orthorhombic AgGaS2, antisite Ga on the S sublattice by ML-hybrid DFT (HSE06) (remark: further charges may be stable) → acceptor ionization energy (0/-1) 1.85 eV
ZnAs2 (P43212), O on As's site by ML-DD-RSH-CAM (remark: further charges may be stable) → acceptor ionization energy (0/-1) 0.96 eV
BaCd2TeSe3 (P-1), Te on Ba's site by ML-DD-RSH-CAM (remark: further charges may be stable) → acceptor ionization energy (0/-1) 1.32 eV
Na2PtSe2 (Cmc2_1), N substitutional on Se by ML-hybrid DFT (HSE06) (remark: further charges may be stable) → acceptor ionization energy (0/-1) 1.53 eV
MgTiO3 (R-3), interstitial H by ML-hybrid DFT (HSE06) (remark: further charges may be stable) → acceptor ionization energy (0/-1) 4.74 eV
ordered Mg0.5Zn0.5Se0.5S0.5 (P3m1), Co substitutional on Mg by ML-r2SCAN with HSE06 band edges (remark: further charges may be stable) → acceptor ionization energy (0/-1) 2.84 eV
Na2HfSi2O7 (P-1), Rh substitutional on O by ML-hybrid DFT (HSE06) (remark: further charges may be stable) → acceptor ionization energy (0/-1) 3.86 eV
ordered MgSn0.5Ge0.5N2 (Pmn2_1), Al substitutional on Ge by ML-r2SCAN with HSE06 band edges (remark: further charges may be stable) → acceptor ionization energy (0/-1) 0.84 eV
ZnSiAs2 (I-42d), Sn substitutional on Si by ML-DD-RSH-CAM (remark: further charges may be stable) → acceptor ionization energy (0/-1) 1.90 eV
Cu6Sb4Se9 (P1), missing Cu atom by ML-hybrid DFT (HSE06) (remark: further charges may be stable) → acceptor ionization energy (0/-1) 0.00 eV
Y2O3 (Ia-3), Mg on Y's site by ML-PBE0 (remark: further charges may be stable) → acceptor ionization energy (0/-1) 1.47 eV
SrP3 (C2/m), Ge substitutional on P by ML-hybrid DFT (HSE06) (remark: further charges may be stable) → acceptor ionization energy (0/-1) 0.06 eV
Ba4PtGe2O10 (Cmce), K on Ba's site by ML-hybrid DFT (HSE06) (remark: further charges may be stable) → acceptor ionization energy (0/-1) 0.52 eV
ordered CuGa0.5Al0.5SeS (C2), H interstitial by ML-r2SCAN with HSE06 band edges (remark: further charges may be stable) → acceptor ionization energy (0/-1) 1.21 eV
ZrOS (P6_3mc), missing S atom by ML-r2SCAN+rVV10 with HSE06 band edges (remark: further charges may be stable) → acceptor ionization energy (0/-1) 2.74 eV
ZnSiAsP (Cc), missing P atom by ML-DD-RSH-CAM (remark: further charges may be stable) → acceptor ionization energy (0/-1) 0.98 eV